At the ML-r²SCAN+rVV10 with HSE06 band edges level, tetragonal lead chlorofluoride (001) grown on hexagonal BaAgSb(10$\bar{1}$2) shows a valence offset (film less substrate) of -4.2 eV.
According to ML-r²SCAN+rVV10 with HSE06 band edges, Fm-3m Mg2Sn(111) on F-43m GaP(110) has a valence offset (film less substrate) of 1.0 eV.
At the ML-r²SCAN+rVV10 with HSE06 band edges level, hexagonal zinc sulfide (10$\bar{1}$0) grown on trigonal titanium disulfide (0001) shows a valence offset (film less substrate) of -0.4 eV.
At the ML-r²SCAN+rVV10 with HSE06 band edges level, titanium dioxide (112) [I4$_1$/amd] grown on tetragonal lanthanum oxyfluoride (001) shows a valence offset (film less substrate) of -0.5 eV.
At the ML-r²SCAN+rVV10 with HSE06 band edges level, cubic barium fluoride (111) grown on hexagonal SrCuAs(11$\bar{2}$0), lattice match 2 shows a valence offset (film less substrate) of -6.6 eV.
At the ML-r²SCAN+rVV10 with HSE06 band edges level, Fm-3m SrS(100) on R-3m CdCN2(11-20) shows a valence offset (film less substrate) of 0.1 eV.
At the ML-r²SCAN+rVV10 with HSE06 band edges level, Pnma SnS(100) on P63/mmc CaIn2P2(0001) shows a valence offset (film less substrate) of -0.8 eV.
At the ML-r²SCAN+rVV10 with HSE06 band edges level, F-43m ZnSe(110) on Fm-3m YN(100) shows a valence offset (film less substrate) of -0.4 eV.
According to ML-r²SCAN+rVV10 with HSE06 band edges, B1 potassium iodide (110) grown on tetragonal barium calcium tungstate (110) has a valence offset (film less substrate) of 0.9 eV.
According to ML-r²SCAN+rVV10 with HSE06 band edges, F-43m ZnSe(110) on F-43m InP(111)B has a valence offset (film less substrate) of -0.4 eV.
According to ML-r²SCAN+rVV10 with HSE06 band edges, cubic lead sulfide (111) grown on rhombohedral sodium yttrium sulfide (10$\bar{1}$4) has a valence offset (film less substrate) of 1.8 eV.
At the ML-r²SCAN+rVV10 with HSE06 band edges level, tetragonal PZT 50/50 (100) [perovskite (110)] grown on rhombohedral Bi$_2$Te$_2$S(0001) shows a valence offset (film less substrate) of -1.0 eV.
According to ML-r²SCAN+rVV10 with HSE06 band edges, trigonal AgScSe$_2$(10$\bar{1}$0) grown on tetragonal Ba$_3$In$_2$O$_6$(001) has a valence offset (film less substrate) of 1.5 eV.
At the ML-r²SCAN+rVV10 with HSE06 band edges level, Fm-3m Na2S(110) on Fm-3m KCl(110) shows a valence offset (film less substrate) of 2.3 eV.
According to ML-r²SCAN+rVV10 with HSE06 band edges, zircon-type tantalum borate (110) grown on cubic cadmium telluride (100) has a valence offset (film less substrate) of -4.2 eV.
According to ML-r²SCAN+rVV10 with HSE06 band edges, tetragonal silver aluminum selenide (101) grown on cubic K$_2$Pt(110) has a valence offset (film less substrate) of -0.6 eV.